Approximate values from a learned model for known or invented materials

Formula  Space group  Theory  Valence-band separation E_v1 − E_v2 [eV]
Al₆ZnCoO₁₄  Cc, no. 9  ML-r2SCAN+U  0.012
CsRbNaI3  Cmcm  ML-r2SCAN+rVV10  0.002
Cu₂H₈Cl₅Rb₂N  P2₁/c, no. 14  ML-r2SCAN+rVV10  0.000
AgZnInS3  Cm  ML-r2SCAN+rVV10  0.516
MnGaAlSe₄  I-4, no. 82  ML-r2SCAN+rVV10  0.020
B20H20CuF6N4P  P-1  ML-r2SCAN+rVV10  0.058
Ca₂ScGaSe₅  Cmc2₁, no. 36  ML-r2SCAN+rVV10  0.003
LiMgZnBeScSe₅  Pm, no. 6  ML-r2SCAN  0.035
Ba₂Ra₃Sb₄  P2₁/c, no. 14  ML-r2SCAN+rVV10  0.002
CrH₇C₂N₂O₅  P2₁, no. 4  ML-r2SCAN+rVV10  0.000
HgAl₂GeAs₄  Pmn2₁, no. 31  ML-r2SCAN+rVV10  0.005
YGaTe₃  Cc, no. 9  ML-r2SCAN+rVV10  0.072
Ag₂ZnSnSeS₃  Cm, no. 8  ML-r2SCAN+rVV10  0.038
La₄Te₄PdN₄  P2₁/c, no. 14  ML-r2SCAN+rVV10  0.004
Hg11H17N5F2  P-1  ML-r2SCAN+rVV10  0.293
SrMg₄Pa₂Cr₂O₁₃  P-1, no. 2  ML-r2SCAN  0.067
H₈C₆BrN₄Cl  P-4, no. 81  ML-r2SCAN+rVV10  0.000
Na₂BeS₂  Ibam, no. 72  ML-r2SCAN  0.113
Na₃OAt  Pm-3m, no. 221  ML-r2SCAN+rVV10  0.000
Na₃Li₃CaCl₈  R-3m, no. 166  ML-r2SCAN  0.001
C₁₈H₁₃FeSe₂P₂O₃  P-1, no. 2  ML-r2SCAN+rVV10  0.041
SmTiO3Cl  C2/m  ML-r2SCAN  0.002
Li₃Bi₂YS₆  C2/m, no. 12  ML-r2SCAN  0.613
WGe2O7  Pnnm  ML-r2SCAN  0.018